# Predictions of a model fitted to DFT for materials that may not exist (not simulated directly)

C13H18N2O7 [P1] by ML-r2SCAN+rVV10 → predicted direct-gap volume deformation potential aV 0.94 eV
Ag2AuMg3 [Pnma] by ML-r²SCAN → density 7.31 g/cm3
SmW2 [I-43m] by ML-r²SCAN → product of resistivity and mean free path 14.9 ×10⁻¹⁶ Ω m²
In4MgTe8Y3 [R-3m] by ML-r2SCAN+rVV10 → lattice vibrational free energy at 298 K -69 meV per atom